Surrogate-model predictions

According to ML-estimated r2SCAN+rVV10, NiSi(111) [Pnma] covered by Ni$_2$B(101) [I4/mcm] has an interface separation energy of 4 J m⁻². At the ML-estimated r2SCAN+rVV10 level, BN(111)A [F$\bar{4}$3m] covered by C(0001) [P6$_3$/mmc] (remark: this method failed a lab check: work of separation) shows an interface separation energy of 0.5 J m⁻². At the ML-estimated r2SCAN+rVV10 level, FeB(110) [Pnma] covered by RuO$_2$(110) [P4$_2$/mnm] shows an interface separation energy of 3 J m⁻². According to ML-estimated r2SCAN+rVV10, Al(100) [Fm$\bar{3}$m] covered by Mo(110) [Im$\bar{3}$m] has an interface separation energy of 4.3 J m⁻².